Surrogate-model predictions for known or invented materials (not simulated directly):

Li2GeF6 (P-31m); ML-r2SCAN meta-GGA; high-frequency dielectric constant 2.07
La2NbO5 (P42/m, No. 84); ML-r2SCAN meta-GGA; high-frequency dielectric constant 4.83
GeHfK2Mg3O8 (P21, No. 4); ML-r2SCAN meta-GGA; electronic contribution to the dielectric constant from r2SCAN 2.90
MgN2O4SrTa2 (P21, No. 4); ML-HSE06 hybrid DFT; high-frequency dielectric constant 5.31
As2H2Na2Sr3 (Pnma, No. 62); ML-HSE06 hybrid DFT; high-frequency dielectric constant 6.11
CrO32V2Zr12 (Fmmm, No. 69); ML-r2SCAN meta-GGA; electronic contribution to the dielectric constant from r2SCAN 5.44
CaH5K3 (I4/mcm, No. 140); ML-r2SCAN meta-GGA; high-frequency dielectric constant 2.73
Rb2ZnBr4 (Pnma); ML-r2SCAN meta-GGA; electronic contribution to the dielectric constant from r2SCAN 2.75
BaO8P2Si (C2/m, No. 12); ML-HSE06 hybrid DFT; high-frequency dielectric constant 2.68
BeWO4 (Pbcn); ML-HSE06 hybrid DFT; high-frequency dielectric constant 4.86
Ge4Se4Te3 (P-1, No. 2); ML-r2SCAN meta-GGA; electronic contribution to the dielectric constant from r2SCAN 8.6
Ba2La4O17PtSc2Zr2 (Pmma, No. 51); ML-HSE06 hybrid DFT; high-frequency dielectric constant 4.51
Ca3Ge2In3NbO14 (P321, No. 150); ML-r2SCAN meta-GGA; high-frequency dielectric constant 3.69
Na3Ba(CS3)(PS4) (P21); ML-HSE06 hybrid DFT; high-frequency dielectric constant 3.81
In4ZrTiSe10 (P1); ML-r2SCAN meta-GGA; electronic contribution to the dielectric constant from r2SCAN 10.3
beryllium diphosphide (P21/c, No. 14); ML-r2SCAN meta-GGA; high-frequency dielectric constant 8.5
F7Na2NiSb (Pnma, No. 62); ML-HSE06 hybrid DFT; high-frequency dielectric constant 2.31
BaO8TiV2 (P-3m1, No. 164); ML-r2SCAN meta-GGA; electronic contribution to the dielectric constant from r2SCAN 4.20
BiMn2O6V (P21/c, No. 14); ML-HSE06 hybrid DFT; high-frequency dielectric constant 5.69
AgCuF6 (P312, No. 149); ML-r²SCAN and HSE06; high-frequency dielectric constant 5.12
NaPSe2 (C2, No. 5); ML-r2SCAN meta-GGA; high-frequency dielectric constant 5.60
ordered LiMgAl0.75In0.25P2 (C2, No. 5); ML-HSE06 hybrid DFT; high-frequency dielectric constant 6.91
AlGa2Sb3 (I-4m2, No. 119); ML-r²SCAN and r²SCAN+rVV10; high-frequency dielectric constant 13.1
Na2VO3 (Pnma); ML-r²SCANh; high-frequency dielectric constant 3.04